Estimates, from a fitted model

Each compound, then its ML-estimated bandgap [electron-volts]
Ba3Sn1.95Si0.05P4: 0.91
Si0.75Sn0.25SbTe3: 0.54
Al3Sb2P (F-43m, no. 216): 1.69
Ga0.9In0.1Te: 1.43
Sn(PbSe2)2: 0.51
MgHgC4Se4N4: 3.12
CuSn2O2(TaO4)2: 2.67
AlV(WS4)2: 0.77
BeMg3Te4: 3.36
Zn1.25Cu1.6Sn0.98Se3.4S0.6 (I-4, no. 82): 1.09
Ti0.97I0.03NBr (R-3m, no. 166): 1.32
Bi2Se1.9Te1.1: 0.24
Ca3BiS3F3: 1.84
Cs0.2Rb0.8SbHgSe3: 1.70
Ge0.64Si0.36: 1.01
Y0.95Sc1.05Se3: 1.41